These calculated values have been blurred a little, so none is exact.

The approximate HSE06 E_bind (neutral defects, positive = bound) for the P_{In}–P_{In} pair in indium phosphide (InP) is 0.90 eV.
For a system consisting of the Sc_{Ti}–H_{i} pair in antiferrodistortive strontium titanate (remark: sensitive to the host's soft mode; the perfect host can distort, which the reference lacks), the approximate HSE06 E_bind (neutral defects, positive = bound) is 3.1 eV.
Using approximate HSE06, we find that the E_bind (neutral defects, positive = bound) for the Be_{C}–C_{i} pair in cubic diamond (carbon) (remark: Be_C–C_i(0) has rearranged away from the named sites) is about 6.30 eV.
When Mg on Ga's site next to O on N's site in wurtzite GaN (P63mc) is treated with approximate HSE06, the E_bind (neutral defects, positive = bound) is 3.65 eV.
The approximate HSE06 value of the E_bind (neutral defects, positive = bound) for the B_{Si}–Na_{i} pair in quartz (silica) (P3221) is 6.81 eV.
